Q: What does ML-r2SCAN give for La2Zr6Fe2Ni4Au3 in C2?
A: The interband part of Im ε(ω) at a photon energy of 0.5 eV is 79.

Task: estimate the ML-r²SCAN and r²SCAN+rVV10 result for Ga2SnTe3S3 in P1, triclinic.
Answer: lattice contribution to the permittivity ε_latt 6.3